Machine-learning estimates for possibly hypothetical materials (not first-principles results):

Cu2ZnSiTe3S (Cm, #8), Al(Si) by an ML model of the study of a defect (r²SCAN, against HSE06's band edges) (remark: further charges may be stable) -> mid-gap defect formation energy in the most favourable chemical-potential limit 0.13 eV
BaP10 (Cmc2_1, #36), N(P), in the growth that favours it most by ML-r²SCAN with HSE06 band edges (remark: further charges may be stable) -> defect formation energy at mid-gap 1.17 eV
ScAsO4 (I4_1/amd, #141), F(O), in the growth that favours it most by ML-r²SCAN with HSE06 band edges (remark: further charges may be stable) -> defect formation energy at mid-gap 1.27 eV
Y3In5S12 (P2_1/m, #11), V(Y), in the growth that favours it most by ML-r²SCAN+rVV10 with HSE06 band edges (remark: further charges may be stable) -> defect formation energy at mid-gap 1.60 eV
α-Bi2Mo3O12, Sr(Bi) by an ML model of the study of a defect (r²SCAN, against HSE06's band edges) (remark: further charges may be stable) -> mid-gap defect formation energy in the most favourable chemical-potential limit 0.72 eV
Y3LuO6 (R-3, #148), H(i) by an ML model of the study of a defect (r²SCAN, against HSE06's band edges) (remark: further charges may be stable) -> mid-gap defect formation energy in the most favourable chemical-potential limit 1.16 eV
Ag2CdSiS4 (I-42m, #121), C(Ag) by an ML model of the study of a defect (r²SCAN, against HSE06's band edges) (remark: further charges may be stable) -> mid-gap defect formation energy in the most favourable chemical-potential limit 3.35 eV
ordered In0.25Al0.75N (Cm, #8), Mg(Al) by an ML model of the study of a defect (r²SCAN, against HSE06's band edges) (remark: further charges may be stable) -> mid-gap defect formation energy in the most favourable chemical-potential limit 0.41 eV
CuZnVO4 (Cmcm), V vacancy, in the growth that favours it most by ML-r²SCAN with HSE06 band edges (remark: further charges may be stable) -> defect formation energy at mid-gap 2.03 eV
CsInSb4 (C2, #5), Se(Sb), in the growth that favours it most by ML-r²SCAN with HSE06 band edges (remark: further charges may be stable) -> defect formation energy at mid-gap 1.15 eV
BeZnCd2Se4 (P-4m2, #115), Cd(Zn), in the growth that favours it most by ML-r²SCAN+rVV10 with HSE06 band edges (remark: further charges may be stable) -> defect formation energy at mid-gap -0.05 eV
Ge (P4_12_12, #92), Ge(i), in the growth that favours it most by ML-r²SCAN with HSE06 band edges (remark: further charges may be stable) -> defect formation energy at mid-gap 2.51 eV
PaO(AsO4) (P2_1/m, #11), Pa(As), in the growth that favours it most by ML-r²SCAN with HSE06 band edges (remark: further charges may be stable) -> defect formation energy at mid-gap 2.20 eV
Ba2Hf3Se8 (C2/m, #12), Hf(Ba), in the growth that favours it most by ML-r²SCAN+rVV10 with HSE06 band edges (remark: further charges may be stable) -> defect formation energy at mid-gap 0.40 eV
Ag3PS4 (Pmn21), F on S's site, in the growth that favours it most by ML-r²SCAN with HSE06 band edges (remark: further charges may be stable) -> defect formation energy at mid-gap 1.12 eV
SrSnO3 (Pnma), interstitial K, in the growth that favours it most by ML-r²SCAN with HSE06 band edges (remark: further charges may be stable) -> defect formation energy at mid-gap 5.19 eV